Estimated by a model fitted to DFT

* film of ZrTe3(001) on Ti(10-11): estimated r²SCAN+rVV10 work per unit area to separate the interface into two free surfaces 2.61 J/m^2
* film of CoGe2(110) on SrBr2(001): estimated r²SCAN+rVV10 (remark: this method failed a lab check: work of separation) work per unit area to separate the interface into two free surfaces 0.56 J/m^2
* film of WN(0001) on BiI3(01-12): estimated r²SCAN+rVV10 (remark: this method failed a lab check: work of separation) work per unit area to separate the interface into two free surfaces 1.43 J/m^2
* film of YbPd(110) on Al(111): estimated r²SCAN+rVV10 work per unit area to separate the interface into two free surfaces 2.3 J/m^2
* film of ZrSi(111) on GaSe(0001) [P63/mmc]: estimated r²SCAN+rVV10 (remark: this method failed a lab check: work of separation) work per unit area to separate the interface into two free surfaces 0.48 J/m^2
* film of Fe3Al2Si4(010) on YH2(111): estimated r²SCAN+rVV10 work per unit area to separate the interface into two free surfaces 2.07 J/m^2
* Fm-3m Ir(100) on P42/nmc HfO2(001): estimated r²SCAN+rVV10 (remark: this method failed a lab check: work of separation) work per unit area to separate the interface into two free surfaces 1.66 J/m^2
* film of ErAs(100) on As2Te3(100): estimated r²SCAN+rVV10 (remark: this method failed a lab check: work of separation) work per unit area to separate the interface into two free surfaces 0.45 J/m^2
* film of ZnGa2O4(100) on RuP2(101): estimated r²SCAN+rVV10 work per unit area to separate the interface into two free surfaces 2.3 J/m^2
* Ir(111)/SnO(001): estimated r²SCAN+rVV10 (remark: this method failed a lab check: a work of adhesion's change between two substrates) reversible work per unit area to separate the interface into two free surfaces 1.91 J/m^2
* film of ScB2(10-11) on ErSb(100): estimated r²SCAN+rVV10 work per unit area to separate the interface into two free surfaces 1.6 J/m^2
* film of NiSi2(111) on CaF2(111): estimated r²SCAN+rVV10 (remark: this method failed a lab check: work of separation) work per unit area to separate the interface into two free surfaces 0.37 J/m^2